Values estimated by a neural network for possibly hypothetical materials (not simulated directly):

ordered Zr₀.₅Ti₀.₅AsI (space group #98) was studied in ML-r²SCAN, where its effective longitudinal optical phonon frequency equals 28.5 meV. Within ML-r²SCAN, ordered LiGa₀.₅Al₀.₅S₂ (space group #160) is found to have an effective longitudinal optical phonon frequency of 49.9 meV. CaSrMgP₂ (space group #36) was studied in ML-r2SCAN+rVV10 and r2SCAN, where its effective longitudinal optical phonon frequency equals 36.1 meV. Sr3OSe2 (space group P-3m1) was studied in ML-r2SCAN+rVV10 and r2SCAN, where its effective longitudinal optical phonon frequency equals 32.3 meV. HgBe₂S₃ (space group #9) was studied in ML-r²SCAN, where its effective longitudinal optical phonon frequency equals 36.8 meV. Within ML-r²SCAN, CaHf₂O₅ (space group #2) is found to have an effective longitudinal optical phonon frequency of 68.6 meV. Within ML-r²SCAN, Ba₂AgAuTe₂F₂ (space group #115) is found to have an effective longitudinal optical phonon frequency of 21.3 meV. rubidium sulphide (space group #225) was studied in ML-r2SCAN+rVV10 and r2SCAN, where its effective longitudinal optical phonon frequency equals 25.2 meV. Within ML-r²SCAN, AgZn₆Al₁₇O₃₂ (space group #111) is found to have an effective longitudinal optical phonon frequency of 78.9 meV. Within ML-r²SCAN, ordered CuIn₀.₅Al₀.₅SeS (space group #5) is found to have an effective longitudinal optical phonon frequency of 33.2 meV. Within ML-r²SCAN, Ba₂Cu₂HfS₅ (space group #12) is found to have an effective longitudinal optical phonon frequency of 26.7 meV. Within ML-r2SCAN+U, orthorhombic terbium cobaltate is found to have an effective longitudinal optical phonon frequency of 60.3 meV. Within ML-r2SCAN+rVV10 and r2SCAN, Cs4NiP2S8 (space group P-1) is found to have an effective longitudinal optical phonon frequency of 16.5 meV. Within ML-r²SCAN, yttrium aluminum monoclinic (space group #14) is found to have an effective longitudinal optical phonon frequency of 65.9 meV. Eu2InSbO7 (space group Imma) was studied in ML-r²SCAN, where its effective longitudinal optical phonon frequency equals 55.9 meV. Within ML-r²SCAN, YSc(GaO₃)₂ (space group #146) is found to have an effective longitudinal optical phonon frequency of 75.2 meV. Ag4ZrTe4 (space group I-42m) was studied in ML-r2SCAN+rVV10 and r2SCAN, where its effective longitudinal optical phonon frequency equals 16.6 meV. HgIn2SiAs4 (space group I-42m) was studied in ML-r2SCAN+rVV10 and r2SCAN, where its effective longitudinal optical phonon frequency equals 21.0 meV. Within ML-r2SCAN+rVV10 and r2SCAN, C₂₄H₂₀NiLi (space group #121) is found to have an effective longitudinal optical phonon frequency of 37.5 meV. ordered HfTe₀.₅S₁.₅ (space group #14) was studied in ML-r2SCAN+rVV10 and r2SCAN, where its effective longitudinal optical phonon frequency equals 28.8 meV. Within ML-r²SCAN, Hf2MnCoBi2 (space group I-42d) is found to have an effective longitudinal optical phonon frequency of 29.1 meV. Ca₃ZnAl₄O₁₀ (space group #29) was studied in ML-r²SCAN, where its effective longitudinal optical phonon frequency equals 61.5 meV. Zn₃Au₂S₆ (space group #146) was studied in ML-r²SCAN, where its effective longitudinal optical phonon frequency equals 27.4 meV. ordered K₀.₅Li₀.₅Al₁.₅Ga₀.₅O₄ (space group #2) was studied in ML-r²SCAN, where its effective longitudinal optical phonon frequency equals 58.1 meV. LuBi₂ScO₆ (space group #146) was studied in ML-r²SCAN, where its effective longitudinal optical phonon frequency equals 58.1 meV. Within ML-r²SCAN, YNb₃Se₆ (space group #193) is found to have an effective longitudinal optical phonon frequency of 23.0 meV. Sc3SbO6 (space group R-3) was studied in ML-r²SCAN, where its effective longitudinal optical phonon frequency equals 69.5 meV. Within ML-r²SCAN, KGe₃P₃ (space group #26) is found to have an effective longitudinal optical phonon frequency of 22.9 meV. Within ML-r²SCAN, CaSnAsP (space group I212121) is found to have an effective longitudinal optical phonon frequency of 26.4 meV. Cs₂PbHf₂O₆ (space group #4) was studied in ML-r²SCAN, where its effective longitudinal optical phonon frequency equals 43.7 meV. LaSnF₇ (space group #14) was studied in ML-r²SCAN, where its effective longitudinal optical phonon frequency equals 43.6 meV. Zn₂YTaN₄ (space group #31) was studied in ML-r²SCAN, where its effective longitudinal optical phonon frequency equals 67.2 meV.